# Properties predicted by machine learning for materials that may not exist (not calculations)

[ML-r2SCAN+rVV10] MgInAgBi2Se6 (Cm, No. 8) (remark: without LO-TO splitting): top optical phonon = 255 cm-1
[ML-r2SCAN, quasi-harmonic to first order] Sc2ZrO5 (Cmme, No. 67): mean linear thermal expansion at 300 K by r2SCAN = 4.5 10⁻⁶/K
[ML-r2SCAN] Cu3NbSe4 (P-43m, No. 215): electronic permittivity = 6.94
[ML-r2SCAN] Cu, isolated Os impurity: heat of solution from its element = 1.71 eV
[ML-HSE06] P4Se4 (I-42m, No. 121), hydrogen interstitial (H_i) (remark: further charges may be stable): transition level above valence band (+1/0) = 1.02 eV
[ML-r2SCAN+U] MgFe4P12Te36 (P1): bulk modulus = 16.2 GPa
[ML-r2SCAN+rVV10] CsKAsP2 (Fmmm), P and As on each other's sites, charge: 0: energy to exchange two nearby atoms = 0.15 eV
[ML-r2SCAN+U+rVV10] CsBiMnCl6 (P312, No. 149): hole mass = 18.5 m_e
[ML-r2SCAN+rVV10 with HSE06 band edges] CuAu(101) on Y2SiO5(001) (X2 oxyorthosilicate structure): electron barrier = 3.71 eV
[ML-r2SCAN+rVV10 with HSE06 band edges] film of Re(0001) on orthorhombic perovskite-structured NaTaO3(001): electron barrier = 0.32 eV
[ML-r2SCAN] Zr3In2Cu3Ni3Pt (C2/m, No. 12): bulk modulus = 154 GPa
[ML-r2SCAN] InTiWN2 (P4mm, No. 99), neutral nitrogen vacancy defect (Vac_N), in the nitrogen-rich limit: defect formation energy = 2.18 eV
[ML-r2SCAN+rVV10 with HSE06 band edges] W9Se13S17 (P1, No. 1), tungsten vacancy defect (Vac_W), growth conditions most conducive to defect formation (remark: further charges may be stable): formation energy with Fermi level in mid gap = 2.95 eV
[ML-r2SCAN] Rb2CaSnF6 (Fm-3m, No. 225): hole mass = 2.25 m_e
[ML-r2SCAN with HSE06 band edges] Ba2Ca(BO3)2 (C2/m), Be on B's site, in the growth that favours it most (remark: further charges may be stable): formation energy with Fermi level in mid gap = -0.25 eV
[ML-r2SCAN with HSE06 band edges] Y5Si3 on α-Ga2O3(0001) (remark: this method failed a lab check): electron barrier = -0.04 eV